These calculated values have been blurred a little, so none is exact

According to approximate r2SCAN, the +3 state of the interstitial N atom in HfSiO4 [I41/amd] (zircon-type) has a hopping barrier for long-range diffusion (in all three dimensions) of 2.36 eV.
At the approximate HSE06 level, Zn on the Al sublattice immediately neighbouring the Zn-on-Al substitution in wurtzite AlN shows a binding energy (positive if they attract) (between neutral defects) of 0.07 eV.
At the approximate HSE06 level, the first-neighbour pair formed by the P monovacancy and the Si_In substitutional defect in zinc-blende InP [F-43m] shows a position of the +2/+1 level above the VBM of 0.5 eV.
At the approximate HSE06 level, the V_F-V_F complex in alpha-CaF2 shows a +2/+1 thermodynamic level (from VBM) of 6.85 eV.
At the approximate HSE06 level, one S atom in place of a host O atom and Zn occupying one Ga site side by side in β-Ga2O3 shows a pair binding energy (S_O(0) + Zn_Ga(-1) → S_O–Zn_Ga(-1)) of -0.18 eV.
At the approximate HSE06 level, germanium replacing a silicon atom next to titanium on the silicon site in β-Si3N4 (remark: Ge_Si–Ti_Si(-3) has rearranged away from the named sites; some electrons of Ge_Si–Ti_Si(-3) may be the host's own) shows a binding energy of the -3 complex of -0.54 eV.
At the approximate HSE06 level, the V_Ge-H_i complex in diamond-cubic Ge [Fd-3m] shows a neutral-state association energy of 2.46 eV.
According to approximate HSE06, Mg in place of one B atom beside Al in place of one B atom in bulk hexagonal BN (remark: Al_B–Mg_B(+1) has rearranged away from the named sites) has a binding energy when E_F lies at the valence band's top of 0.45 eV.
At the approximate HSE06 level, the Cl_O-Y_Al complex in sapphire (Al2O3) shows a binding energy (positive if they attract) (Cl_O(+1) + Y_Al(0) → Cl_O–Y_Al(+1)) of 0.63 eV.
At the approximate HSE06 level, Cd at a Ga site paired with In in place of one Ga atom in α-GaN shows a binding energy (positive if they attract) (Cd_Ga(+1) + In_Ga(0) → Cd_Ga–In_Ga(+1)) of 0.22 eV.
According to approximate r2SCAN, Cr interstitial with charge +3 in polar orthorhombic HfO2 (unpaired electrons: 3) has an activation energy for migration (along [0 0 1]) of 2.89 eV.
According to approximate HSE06, a V_As vacancy beside Be in place of one Ga atom in zinc-blende GaAs (remark: the host may rearrange around Be_Ga–v_As(-2)) has a location of ε(0/-2) above the valence band edge of 1.19 eV.
According to approximate HSE06, N on O's site next to Y on Zr's site in baddeleyite (ZrO2) (remark: N_O–Y_Zr(+6) has rearranged away from the named sites; the host may rearrange around N_O–Y_Zr(+6); N_O–Y_Zr(+6) may not be converged) has a E(+6/+4) − E_VBM of 0.14 eV.
According to approximate HSE06, a complex of scandium substituting for hafnium and a titanium atom occupying a hafnium site in Hf0.5Zr0.5O2 in hafnia's polar orthorhombic form, with Hf and Zr in alternate (001) planes has a neutral-state association energy of 0.13 eV.
According to approximate r2SCAN, Ni in interstitial configuration [0] in Si (diamond-cubic) has a kinetic barrier to long-range diffusion (in all three dimensions) of 0.32 eV.
At the approximate HSE06 level, a complex of S occupying one C site and Sn on the C sublattice at nearest-neighbour separation in cubic diamond (C) (remark: S_C–Sn_C(0) has rearranged away from the named sites; the host may rearrange around S_C–Sn_C(0); S_C–Sn_C(0) may not be converged) shows a +1/0 ionization level above the VBM of 2.36 eV.
At the approximate HSE06 level, the Sr_Sn–V_Sn complex carrying total charge -6 in rutile SnO2 (remark: The guest and the vacancy have formal charges of one sign, so they may repel, and be kept together only by the definition) shows a kinetic barrier to long-range diffusion (in all three dimensions) of 2.81 eV.
According to approximate r2SCAN, interstitial K diffusion in WSe2 [P63/mmc] (bulk 2H, charge +1) (remark: r2SCAN's barrier changed by -0.31 eV from the smaller supercell to the larger, so it may not be converged in the cell's size) has a migration enthalpy (within the (0 0 1) plane) of 1.22 eV.
According to approximate HSE06, substitutional N on the O sublattice next to a vacant In site in bixbyite In2O3 has a thermodynamic +2/0 level above the valence band of 2.74 eV.
At the approximate HSE06 level, Ge on Y's site next to interstitial O in cubic Y2O3 [Ia-3] (remark: the host may rearrange around Ge_Y–O_i(+3)) shows a +3/+2 level, VBM-referenced of 1.07 eV.
According to approximate r2SCAN, migration of interstitial fluorine in TiC [Fm-3m] (rock-salt) has an activation energy for migration (in all three dimensions) of 5.18 eV.
At the approximate HSE06 level, the V_O defect as a nearest neighbour of the H interstitial in hexagonal La2O3 [P-3m1] (remark: the atom fills the vacancy) shows a binding energy of the +1 complex of 1.59 eV.
According to approximate r2SCAN, N substituting O and migrating via a O vacancy with charge -1 in bixbyite Sc2O3 has a migration barrier (in all three dimensions) of 3.12 eV.
According to approximate HSE06, Ge on Si's site next to interstitial H in alpha-quartz SiO2 has a CBM-referenced depth of ε(+1/-1) of 2.68 eV.
According to approximate HSE06, Ge_i carrying total charge +2 in CdTe [F-43m] (zinc-blende) has a migration barrier (in all three dimensions) of 1.18 eV.
At the approximate HSE06 level, a complex of N substituting for O and the F-on-O substitution at nearest-neighbour separation in crystalline InGaZnO4, with Ga and Zn ordered in rows (remark: the host may rearrange around N_O(+2)) shows a binding energy (positive if they attract) (F_O(+1) + N_O(+2) → F_O–N_O(+3)) of -0.23 eV.
According to approximate HSE06, the 1NN complex of the Si monovacancy with As at a site normally held by Si in 4H-SiC (remark: As_Si–v_Si can rearrange into a lower defect) has a thermodynamic charge transition level (-1/-2) from the valence band of 2.65 eV.
According to approximate HSE06, a vacant O site beside an O vacancy in orthorhombic Si2N2O has a complex binding energy for total charge 0 of 0.32 eV.
According to approximate HSE06, a complex of substitutional Al on the Ti sublattice and Y at a Ti site in anatase TiO2 [I41/amd] (remark: the host may rearrange around Y_Ti(+1)) has a binding energy (positive if they attract) (Al_Ti(-1) + Y_Ti(+1) → Al_Ti–Y_Ti(0)) of 0.72 eV.
According to approximate HSE06, the first-neighbour pair formed by O substituting for P and one O atom in place of a host P atom in zinc-blende GaP (remark: the host may rearrange around O_P–O_P(0)) has a pair binding energy for a Fermi level at mid-gap of 1.24 eV.
At the approximate HSE06 level, Li on Zn's site next to a vacancy of O in wurtzite ZnO [P63mc] shows a thermodynamic charge transition level (+1/-1) from the valence band of 2.18 eV.
According to approximate r2SCAN, interstitial Ni, q = +2 in quartz-type GeO2 (unpaired electrons: 2) has a kinetic barrier to long-range diffusion (along [0 0 1]) of 0.07 eV.